Values estimated by a neural network for known or invented materials

Within ML-r²SCAN with HSE06 band edges, a nitrogen-on-oxygen substitution (N_O) in BaY2Si2O7F2 [P-1, #2] (at the chemical potential limit most favorable to the defect) (remark: further charges may be stable) is found to have a charge-state 0 formation energy (EF at the VB maximum) of 2.0 eV.
Within ML-DFT-r2SCAN, ScZrSn [Fmmm, #69] is found to have an intensity reflection coefficient at 633 nm of 50 %.